A fitted model's guesses for materials that may not exist (not simulated directly)

- Ga4In11Sb3P12 [P-1, triclinic], In_{Ga}, at the chemical potential limit most favorable to the defect: ML-r2SCAN+rVV10 with HSE06 band edges (remark: further charges may be stable) defect formation energy at mid-gap 0.0 eV